Surrogate-model predictions for materials that may not exist.

ML-r2SCAN+rVV10 run on InCu10Se10 (P6_3/m) finished: heat of formation = -0.2 eV/atom
ML-r2SCAN+rVV10 run on amorphous FeSbTe (atomic ratio Fe:Sb:Te = 29:46:25) (remark: a learned potential made the glass) finished: Young's modulus = 37 GPa
ML-r2SCAN with hybrid band edges run on La0.6Ga0.4O1.5/4H-SiC insulator-semiconductor interface (remark: a learned potential made the glass; this method failed a lab check) finished: conduction band offset (CBO, La0.6Ga0.4O1.5 relative to 4H-SiC) = 0.1 eV
ML-HSE06 on a learned potential's paths run on NaZr6Ni8Bi8As (Cmc2_1), diffusion of interstitial Ni, ion charge: 3, path: the easiest finished: migration energy ΔE_m = 1.0 eV